# Properties predicted by machine learning for real and hypothetical materials

ML-r2SCAN+D3 gives melt-quenched amorphous Te64As20Sb16 (remark: a learned potential made the glass) a predicted electronic band gap ignoring tail states of 0.9 eV.
ML-r²SCAN predicts that a (10-10)-oriented surface of Th2Ti3Nb18Ru4 (P63/mcm, #193) has a WF of 3.8 eV.
ML-r²SCAN predicts that a (21-30)-oriented surface of Fe5Si2B3 (P6/mmm, #191) has a CO adsorption energy (r2SCAN) of -1.8 eV.
ML-HSE06 gives an Al atom occupying a Ti lattice site in MgTiN2 (I-42d, #122) (remark: further charges may be stable) an acceptor level (-/0) above E_v of 0.6 eV.
ML-r2SCAN+rVV10 with HSE06 band edges predicts that a film of YInO3(11-20) (P63cm) on La4Ti3O12(0001) (R-3) has a VBM of YInO3 relative to La4Ti3O12 of 0.2 eV.
ML-HSE06 gives a Cl atom occupying an O lattice site in BaAg2O2 (I41/amd, #141) (remark: further charges may be stable) an acceptor level (-/0) above E_v of 2.5 eV.
ML-r2SCAN+U gives Ba2ThRuO6 (I4/m) a CBM effective mass of 1.5 mₑ.
ML-r2SCAN+rVV10 predicts that melt-quenched amorphous Ge49Se26Sb25 (remark: a learned potential made the glass) has an E of 42 GPa.